# Values estimated by a neural network for real and hypothetical materials (not calculations)

- cubic BrCu6GdO8 (No. 225): ML-r2SCAN meta-GGA spin polarisation P(EF) 97 %
- tetragonal CrPt9Sn2 (No. 123): ML-r2SCAN meta-GGA spin polarisation P(EF) 45 %